Estimated by a model fitted to DFT

Formula & Functional & Remark & Work of separation [J/m²] \\
\hline
CaTi$_{2}$O$_{4}$(010) (Cmcm)/Cu$_{2}$CdGeS$_{4}$(110) (Pmn2$_{1}$) interface & surrogate r2SCAN+rVV10 & this method failed a lab check: work of separation & 1.67 \\
P-3m1 PtSe2(0001) on I4/m Hf5Te4(110) & surrogate r2SCAN+rVV10 & - & 0.74 \\